{"compound": "AcP₃O₉ (011)", "space_group": "C222₁, #20", "system": "from the bulk band edges", "method": "ML-DFT-r2SCAN", "ionization energy [eV]": 8.24}
{"compound": "HgSO₄ (111)", "space_group": "C2/c, #15", "system": "from the bulk band edges", "method": "ML-DFT-HSE06", "ionization energy [eV]": 8.77}
{"compound": "GeO2", "space_group": "P3221", "system": "(0001) surface, from the bulk band edges", "method": "ML-DFT-HSE06", "ionization energy [eV]": 11.01}
{"compound": "B2 BaSe (111)", "system": "from the bulk band edges", "method": "ML-DFT-HSE06", "ionization energy [eV]": 4.27}
{"compound": "Pa₂Mn₄PbW₂F₂₁ (110)", "space_group": "Cm, #8", "system": "from the bulk band edges", "method": "ML-DFT-HSE06", "ionization energy [eV]": 5.28}
{"compound": "SrZrTe₃P₂O₁₄ (010)", "space_group": "P-1, #2", "system": "from the bulk band edges", "method": "ML-DFT-r2SCAN", "ionization energy [eV]": 7.07}
{"compound": "NaPO₂S (01-12)", "space_group": "P-3m1, #164", "system": "from the bulk band edges", "method": "ML-r²SCAN+rVV10", "ionization energy [eV]": 6.42}
{"compound": "LiSm₂HO₃ (011)", "space_group": "Immm, #71", "system": "from the bulk band edges", "method": "ML-DFT-HSE06", "remark": "4f levels left out", "ionization energy [eV]": 5.53}
{"compound": "Ba₂ScSbO₆ (11-20)", "space_group": "R-3, #148", "system": "from the bulk band edges", "method": "ML-DFT-r2SCAN", "ionization energy [eV]": 6.52}
{"compound": "BaGa2O4", "space_group": "C2", "system": "(100) surface, from the bulk band edges", "method": "ML-r²SCAN+U", "ionization energy [eV]": 6.19}
{"compound": "Gd₃Y₅O₁₂ (10-1)", "space_group": "P1, #1", "system": "from the bulk band edges", "method": "ML-DFT-HSE06", "ionization energy [eV]": 5.86}
{"compound": "Zn₂P₂O₇ (101)", "space_group": "Pnma, #62", "system": "from the bulk band edges", "method": "ML-DFT-HSE06", "ionization energy [eV]": 8.96}
{"compound": "CuGaZrS3", "space_group": "Cmcm", "system": "(010) surface, from the bulk band edges", "method": "ML-r²SCAN+rVV10", "ionization energy [eV]": 4.90}
{"compound": "NaCa(NH2)3", "space_group": "P21/c", "system": "(100) surface, from the bulk band edges", "method": "ML-DFT-r2SCAN", "ionization energy [eV]": 4.05}
{"compound": "MgCoGe₂O₆ (001)", "space_group": "P-1, #2", "system": "from the bulk band edges", "method": "ML-DFT-HSE06", "ionization energy [eV]": 6.83}
{"compound": "AcZn₃Cr₈O₂₁ (0001)", "space_group": "P6₃/mmc, #194", "system": "from the bulk band edges", "method": "ML-DFT-r2SCAN", "ionization energy [eV]": 5.37}
{"compound": "Hf₂VO₅ (20-1)", "space_group": "C2/c, #15", "system": "from the bulk band edges", "method": "ML-DFT-HSE06", "ionization energy [eV]": 4.66}
{"compound": "SrYSi₄N₇ (10-16)", "space_group": "P6₃mc, #186", "system": "from the bulk band edges", "method": "ML-DFT-r2SCAN", "ionization energy [eV]": 5.20}
{"compound": "C₈H₁₆N₂O₄ (100)", "space_group": "P2₁, #4", "system": "from the bulk band edges", "method": "ML-DFT-HSE06", "ionization energy [eV]": 6.56}
{"compound": "Ba₈Pt₃S₅ (110)", "space_group": "P4/mmm, #123", "system": "from the bulk band edges", "method": "ML-DFT-HSE06", "ionization energy [eV]": 4.21}
{"compound": "Sr(ClO₄)₂·3H₂O (11-22)", "space_group": "P6₃/m, #176", "system": "from the bulk band edges", "method": "ML-DFT-r2SCAN", "ionization energy [eV]": 8.31}
{"compound": "BaSnF₆ (14-50)", "space_group": "R-3, #148", "system": "from the bulk band edges", "method": "ML-DFT-HSE06", "ionization energy [eV]": 11.11}
{"compound": "Ba₃Mn₂GeO₉ (01-12)", "space_group": "R-3m, #166", "system": "from the bulk band edges", "method": "ML-DFT-HSE06", "ionization energy [eV]": 5.63}
{"compound": "Sr₆BiSb₂P (021)", "space_group": "P-1, #2", "system": "from the bulk band edges", "method": "ML-r²SCAN+rVV10", "ionization energy [eV]": 3.12}